Machine-learning estimates, not calculations

crystal  method  remark  result
YB<sub>2</sub>(10−11) with a W(110) overlayer  ML-r2SCAN+rVV10  this method has passed no lab check, and failed one on pairs that react  ideal work of separation (W<sub>sep</sub>) 3.52 J m⁻²
cubic La(111) on top of ZnO(10-10)  ML-r2SCAN+rVV10  this method failed a lab check: work of separation  separation work 2.34 J m⁻²
Cu<sub>3</sub>Au(100) on top of TiH<sub>2</sub>(101)  ML-r2SCAN+rVV10  -  separation work 2.57 J m⁻²
Nb<sub>2</sub>B<sub>3</sub>(010) on top of TmIn<sub>3</sub>(100)  ML-r2SCAN+rVV10  -  separation work 3.58 J m⁻²
Pm-3m MgPd(111) on R-3m RbTmS2(10-14)  ML-r2SCAN+rVV10  this method failed a lab check: work of separation  separation work 1.1 J m⁻²
Fd-3m HfMo2(111) on Pbcn Mo2C(010)  ML-r2SCAN+rVV10  -  separation work 5.35 J m⁻²
Cmcm V2B3(010) on Pm-3m HoHg(100)  ML-r2SCAN+rVV10  -  separation work 3.29 J m⁻²
Hf<sub>5</sub>Ge<sub>3</sub>(10-11) on top of MgAg(110)  ML-r2SCAN+rVV10  -  separation work 2.22 J m⁻²
AlN(0001)B on top of ZnGeN<sub>2</sub>(100)  ML-r2SCAN+rVV10  -  separation work 3.17 J m⁻²
RbF(100) on top of NaErS<sub>2</sub>(0001)  ML-r2SCAN+rVV10  -  separation work 0.51 J m⁻²
Fm-3m ScB12(111) on F-43m CdTe(111)B  ML-r2SCAN+rVV10  this method failed a lab check: work of separation  separation work 1.23 J m⁻²
HfRu(100) on top of BaF<sub>2</sub>(111)  ML-r2SCAN+rVV10  this method failed a lab check: work of separation  separation work 0.86 J m⁻²
MnGa(001) on top of Nb<sub>5</sub>Te<sub>4</sub>(110)  ML-r2SCAN+rVV10  -  separation work 1.74 J m⁻²
NdZn(100) on top of SrGa<sub>4</sub>(103)  ML-r2SCAN+rVV10  -  separation work 1.92 J m⁻²
anatase-type TiO<sub>2</sub>(101) with a Zr(0001) overlayer  ML-r2SCAN+rVV10  this method failed a lab check: a work of adhesion's change between two substrates  ideal work of separation (W<sub>sep</sub>) 2.72 J m⁻²
MoGe<sub>2</sub>(100) on top of YbPd(111)  ML-r2SCAN+rVV10  -  separation work 2.67 J m⁻²
Pm-3m NdB6(111) on C2/m TaSb2(001)  ML-r2SCAN+rVV10  -  separation work 2.22 J m⁻²
Hf<sub>2</sub>S(10-10) on top of Lu(0001)  ML-r2SCAN+rVV10  -  separation work 2.95 J m⁻²
V<sub>2</sub>C(110) with a Sr(001) overlayer  ML-r2SCAN+rVV10  this method has passed no lab check, and failed one on pairs that react  ideal work of separation (W<sub>sep</sub>) 2.01 J m⁻²
RuSi(100) on top of CdTe(110)  ML-r2SCAN+rVV10  -  separation work 1.09 J m⁻²
LaMg(110) on top of SrTiO<sub>3</sub>(100)  ML-r2SCAN+rVV10  this method failed a lab check: work of separation  separation work 2.2 J m⁻²
CuAl<sub>2</sub>(211) on top of Cu<sub>2</sub>GeTe<sub>3</sub>(121)  ML-r2SCAN+rVV10  -  separation work 1.27 J m⁻²
WSi<sub>2</sub>(101) on top of Gd<sub>2</sub>O<sub>3</sub>(110)  ML-r2SCAN+rVV10  this method failed a lab check: work of separation  separation work 1.47 J m⁻²
GeSe(001) on top of La<sub>2</sub>Zr<sub>2</sub>O<sub>7</sub>(110)  ML-r2SCAN+rVV10  -  separation work 0.6 J m⁻²